Task: estimate the ML-DFT (r2SCAN) result for monoclinic Zr6Al2S(131) (P21/c).
Answer: E_vac − E_F 3.74 eV